# Values estimated by a neural network for materials that may not exist (not first-principles results)

SnCs2SeS2 (No. 12) / ML-r²SCAN+rVV10 / mean lattice thermal conductivity with one isotope of each element at 300 K by the Boltzmann equation in r2SCAN 0.41 W/(m K)
BaAu3GaS4 (P21/c), temperature: 300 / ML-r2SCAN meta-GGA / mean lattice thermal conductivity with one isotope of each element at 300 K by the Boltzmann equation in r2SCAN 0.63 W/(m K)
AuLiAs2 (No. 33), temperature: 300 / ML-r2SCAN meta-GGA / mean lattice thermal conductivity with one isotope of each element at 300 K by the Boltzmann equation in r2SCAN 1.65 W/(m K)
TiBa3P3O12 (No. 9) / ML-r²SCAN+rVV10 / mean lattice thermal conductivity with one isotope of each element at 300 K by the Boltzmann equation in r2SCAN 1.32 W/(m K)
ScSbSe3 (No. 43), at 300 K / ML-r²SCAN+rVV10 / isotopically pure lattice thermal conductivity 1.99 W/(m K)
cesium tetrabromopalladate (No. 123), at 300 K / ML-r²SCAN+rVV10 / isotopically pure lattice thermal conductivity 0.50 W/(m K)
ScErSeS2 (No. 62) / ML-r²SCAN+rVV10 / mean lattice thermal conductivity with one isotope of each element at 300 K by the Boltzmann equation in r2SCAN 2.16 W/(m K)
CuCd2As2O8 (P21/c), temperature: 300 / ML-r2SCAN meta-GGA / mean lattice thermal conductivity with one isotope of each element at 300 K by the Boltzmann equation in r2SCAN 2.08 W/(m K)
TlAl6BN8 (No. 14), at 300 K / ML-r2SCAN meta-GGA / isotopically pure lattice thermal conductivity 23.3 W/(m K)
barium manganese arsenide (No. 139) / ML-r2SCAN meta-GGA / mean lattice thermal conductivity with one isotope of each element at 300 K by the Boltzmann equation in r2SCAN 3.8 W/(m K)
Fe8SiO14 (No. 8), temperature: 300 / ML-r2SCAN meta-GGA / mean lattice thermal conductivity with one isotope of each element at 300 K by the Boltzmann equation in r2SCAN 5.5 W/(m K)
CaMgO2 (No. 123), at 300 K / ML-r²SCAN+U / isotopically pure lattice thermal conductivity 10.2 W/(m K)